Estimated by a model fitted to DFT

At the ML-predicted r²SCAN+rVV10 level, a film of cubic Ag(110) on hexagonal YCu5(10-10) shows a work of separation of 2.41 J/m².
At the ML-predicted r²SCAN+rVV10 level, a film of hexagonal Hf5Ge3(0001) on orthorhombic RuB2(100) shows a work of separation of 3.98 J/m².